ordered Sn0.125Ge0.875Se in No. 160, neutral selenium vacancy (VSe), Se-rich limit | ML-r2SCAN+rVV10 | defect formation enthalpy ΔHf 2.22 eV
BiIn2O5 in C2/c, neutral In vacancy, In-rich | ML-DFT-r2SCAN | defect formation enthalpy ΔHf 5.76 eV